Task: estimate the ML-HSE06 hybrid DFT result for cubic Ti-V-Rh-Al compound TiVRhAl in F4̄3m.
Answer: high-frequency dielectric constant 20

Q: What does ML-HSE06 hybrid DFT give for BiPuF7 in P21?
A: The high-frequency dielectric constant is 2.6.